Throughout this document, values are a machine-learned model's estimates of what the named functional would produce, not calculations or measurements. Some random noise has been added.

For the work of adhesion (energy per area to part the interface into relaxed surfaces, leaving the impurity where the energy is lower) of the Ru(0001)/Nb<sub>2</sub>O<sub>5</sub>(111) junction incorporating 7.9e14 atoms/cm² of zirconium (remark: not checked against measurements), ML-r²SCAN yields 3.1 J/m².
We consider the interface between Sb(0001) and Hf-terminated HfB<sub>2</sub>(0001) containing chlorine at a coverage of 3/4 ML (remark: this method has passed no lab check, and failed one on pairs that react), for which the ML-r²SCAN+rVV10 relaxed work of separation (cost per unit area of detaching the film, with the impurity on the more favourable face) is 0.8 J/m².
If you need the interfacial work of separation for a layer of Cu(111) on a substrate of B-terminated ZrB<sub>2</sub>(0001) with hydrogen at a coverage of 0.25 ML sandwiched between them (remark: not checked against measurements), ML-r²SCAN gives about 2.12 J/m².
According to ML-r²SCAN, the work of separation for a layer of Rh(111) on a substrate of La<sub>2</sub>SiO<sub>5</sub>(100) with an amount of aluminum equivalent to 0.41 ML sandwiched between them (remark: not checked against measurements) equals 0.62 J/m².
Note that the ML-r²SCAN+rVV10 relaxed film-substrate work of separation for Ni(001) bonded to Y<sub>2</sub>SiO<sub>5</sub>(-111) with 13.2 atoms/nm² of oxygen in between (remark: this method failed a lab check: a work of adhesion's change between two substrates) is about 1.0 J/m².
ML-r²SCAN | the Pb(111)/Al-terminated Ti<sub>2</sub>AlC(0001) junction incorporating silicon at a dose of 4.1e14 cm^-2 (remark: not checked against measurements) | relaxed work of separation (cost per unit area of detaching the film, with the impurity on the more favourable face) | 0.65 J/m²
Q: What is the ML-r²SCAN relaxed separation work (lower of the values for leaving the impurity on the film or on the substrate) for Cu(001) on V<sub>2</sub>O<sub>5</sub>(001) with 4.9e14 boron atoms per square centimetre between them (remark: not checked against measurements)? A: about 1.2 J/m².
Turning to Na(110) in contact with B-terminated ZrB<sub>2</sub>(0001) across an interface containing 11.5 atoms/nm² of oxygen (remark: this method has passed no lab check, and failed one on pairs that react), the ML-r²SCAN+rVV10 work of separation after relaxation amounts to about 2.28 J/m².
Next is TiN(001) coated with La(111), with 8.4 nitrogen atoms per square nanometre at the boundary (remark: this method has passed no lab check, and failed one on pairs that react), where ML-r²SCAN+rVV10 puts the film-substrate work of separation (including relaxation, with the impurity remaining on the surface where it is more stable) at 0.9 J/m².
Result for Pt(001) on SrHfO<sub>3</sub>(001) with 7.4 atoms/nm² of manganese between them (remark: not checked against measurements), ML-r²SCAN level, work of separation (relaxed, with the impurity staying on whichever surface gives the lower energy): 1.3 J/m².
The entry for W(110) on MgO(001) with 0.25 ML of boron where the two meet (remark: not checked against measurements) records the ML-r²SCAN work of separation after relaxation as 1.1 J/m².
